Machine-learning estimates, not calculations

We ran ML-predicted HSE06 on Al-site Ti paired with O-site Te (Ti<sub>Al</sub>–Te<sub>O</sub>) in α-Al<sub>2</sub>O<sub>3</sub> (remark: shallow levels aren't counted) and found that its (5+/4+) defect level above the top of the valence band is 0.19 eV.

We ran surrogate HSE06 on Si<sub>i</sub> migration in ordered In<sub>0.5</sub>Ga<sub>0.5</sub>As (#115) (ordered zinc-blende, charge state 0) and found that its migration barrier is 0.65 eV.

When Cl on O's site next to Te on O's site in monoclinic ZrO2 (P21/c) is calculated with ML-estimated HSE06, the E<sub>b</sub> (> 0 is attractive) for (Cl<sub>O</sub>-Te<sub>O</sub>)<sup>•••</sup> from Cl<sub>O</sub><sup>•</sup> + Te<sub>O</sub><sup>••</sup> is 0.43 eV.

We ran ML-HSE06 on Ge-site Cd paired with Ge-site Ba (Cd<sub>Ge</sub>–Ba<sub>Ge</sub>) in rutile GeO<sub>2</sub> and found that its E<sub>b</sub> (> 0 is attractive) for (Ba<sub>Ge</sub>-Cd<sub>Ge</sub>)<sup>×</sup> from Ba<sub>Ge</sub><sup>×</sup> + Cd<sub>Ge</sub><sup>×</sup> is 1.6 eV.

When Si-site Cr paired with Si-site Be (Cr<sub>Si</sub>–Be<sub>Si</sub>) in 4H-SiC is calculated with ML-estimated HSE06, the E<sub>b</sub> (> 0 is attractive) for neutral pair from neutral constituents is 1.15 eV.

When Fe<sub>i</sub> migration in Si<sub>2</sub>N<sub>2</sub>O (#36) (orthorhombic, charge state +1) is calculated with estimated r²SCAN, the migration barrier is 0.39 eV.

We ran surrogate HSE06 on Zn-site Re paired with Zn-site Li (Re<sub>Zn</sub>–Li<sub>Zn</sub>) in InGaZnO<sub>4</sub> (#10) (modeled as an ordered alloy) (remark: shallow levels aren't counted) and found that its (2+/+) defect level above the top of the valence band is 2.03 eV.

When B-site In paired with B-site Fe (In<sub>B</sub>–Fe<sub>B</sub>) in c-BN is calculated with ML-estimated HSE06, the E<sub>b</sub> (> 0 is attractive) for (Fe<sub>B</sub>-In<sub>B</sub>)′ from Fe<sub>B</sub>′ + In<sub>B</sub><sup>×</sup> is 0.13 eV.

We ran ML-estimated HSE06 on a Cr interstitial defect paired with Ga-site Hf (Cr<sub>i</sub>–Hf<sub>Ga</sub>) in hexagonal GaN (remark: shallow levels aren't counted) and found that its (2+/+) defect level above the top of the valence band is 2.1 eV.

We ran ML-estimated HSE06 on Hf-site Zr paired with Hf-site Fe (Zr<sub>Hf</sub>–Fe<sub>Hf</sub>) in monoclinic HfO<sub>2</sub> and found that its E<sub>b</sub> (> 0 is attractive) for (Fe<sub>Hf</sub>-Zr<sub>Hf</sub>)<sup>•</sup> from Fe<sub>Hf</sub><sup>•</sup> + Zr<sub>Hf</sub><sup>×</sup> is 0 eV.

When Zn-site Ti paired with Zn-site Mg (Ti<sub>Zn</sub>–Mg<sub>Zn</sub>) in zinc-blende ZnS (#216) is calculated with ML-predicted HSE06, the E<sub>b</sub> (> 0 is attractive) for (Mg<sub>Zn</sub>-Ti<sub>Zn</sub>)<sup>•</sup> from Mg<sub>Zn</sub><sup>×</sup> + Ti<sub>Zn</sub><sup>•</sup> is 0.08 eV.

When B on Ti's site next to La on Ti's site in tetragonal SrTiO3 (I4/mcm) is calculated with estimated HSE06 (remark: shallow levels aren't counted), the (-/2-) defect level above the top of the valence band is 1.01 eV.

We ran ML-HSE06 on a Li interstitial defect paired with a H interstitial defect (Li<sub>i</sub>–H<sub>i</sub>) in zinc-blende Si<sub>0.5</sub>Ge<sub>0.5</sub> (modeled as an ordered alloy) and found that its E<sub>b</sub> (> 0 is attractive) for (H<sub>i</sub>-Li<sub>i</sub>)<sup>••</sup> from H<sub>i</sub><sup>•</sup> + Li<sub>i</sub><sup>•</sup> is -0.19 eV.

We ran ML-HSE06 on Ca on Ti's site next to interstitial H in anatase TiO2 (I41/amd) and found that its E<sub>b</sub> (> 0 is attractive) for Fermi level at the host's own trapped hole's level is -0.06 eV.

When a La vacancy defect paired with La-site Zn (Vac<sub>La</sub>–Zn<sub>La</sub>) in A-La<sub>2</sub>O<sub>3</sub> is calculated with ML-estimated HSE06, the E<sub>b</sub> (> 0 is attractive) for (Zn<sub>La</sub>-Vac<sub>La</sub>)′′′′′′ from Zn<sub>La</sub>′′′ + Vac<sub>La</sub>′′′ is -0.76 eV.

When substitutional Te paired with substitutional In (Te<sub>Ge</sub>–In<sub>Ge</sub>) in alpha-Ge is calculated with ML-HSE06, the E<sub>b</sub> (> 0 is attractive) for neutral pair from neutral constituents is 1.63 eV.

When Ga-site Ti paired with Ga-site Fe (Ti<sub>Ga</sub>–Fe<sub>Ga</sub>) in beta-Ga<sub>2</sub>O<sub>3</sub> is calculated with surrogate HSE06, the E<sub>b</sub> (> 0 is attractive) for (Fe<sub>Ga</sub>-Ti<sub>Ga</sub>)<sup>••</sup> from Fe<sub>Ga</sub><sup>•</sup> + Ti<sub>Ga</sub><sup>•</sup> is -0.23 eV.

When a H interstitial defect paired with Sn-site Ca (H<sub>i</sub>–Ca<sub>Sn</sub>) in rutile SnO<sub>2</sub> is calculated with ML-estimated HSE06, the E<sub>b</sub> (> 0 is attractive) for (Ca<sub>Sn</sub>-H<sub>i</sub>)′ from Ca<sub>Sn</sub>′′ + H<sub>i</sub><sup>•</sup> is 1.4 eV.

We ran estimated HSE06 on a Fe interstitial defect paired with Hf-site Sr (Fe<sub>i</sub>–Sr<sub>Hf</sub>) in ordered Hf<sub>0.5</sub>Zr<sub>0.5</sub>O<sub>2</sub> (#7) (modeled as an ordered alloy) (remark: shallow levels aren't counted) and found that its (3-/4-) defect level above the top of the valence band is 5.47 eV.

We ran surrogate HSE06 on a Ni interstitial defect paired with Zn-site Cu (Ni<sub>i</sub>–Cu<sub>Zn</sub>) in wurtzite ZnO (#186) and found that its E<sub>b</sub> (> 0 is attractive) for (Cu<sub>Zn</sub>-Ni<sub>i</sub>)<sup>•</sup> from Cu<sub>Zn</sub><sup>×</sup> + Ni<sub>i</sub><sup>•</sup> is 0.52 eV.

We ran ML-estimated r²SCAN on P<sub>i</sub> migration in BeO (#186) (wurtzite, charge state +1) and found that its migration barrier is 1.62 eV.

We ran ML-predicted HSE06 on a Fe interstitial defect paired with Ga-site Sc (Fe<sub>i</sub>–Sc<sub>Ga</sub>) in 3C-GaP and found that its E<sub>b</sub> (> 0 is attractive) for (Sc<sub>Ga</sub>-Fe<sub>i</sub>)<sup>•</sup> from Sc<sub>Ga</sub><sup>×</sup> + Fe<sub>i</sub><sup>•</sup> is 0.2 eV.

We ran ML-predicted HSE06 on F on O's site next to interstitial Be in alpha-quartz SiO2 (P3221) and found that its E<sub>b</sub> (> 0 is attractive) for (F<sub>O</sub>-Be<sub>i</sub>)<sup>•••</sup> from F<sub>O</sub><sup>•</sup> + Be<sub>i</sub><sup>••</sup> is -1.64 eV.

We ran surrogate HSE06 on Sb migration by the vacancy mechanism in Si (Fd-3m) (diamond-cubic, on Si's site, paired with a vacancy of Si, charge -2) and found that its migration barrier is 1.6 eV.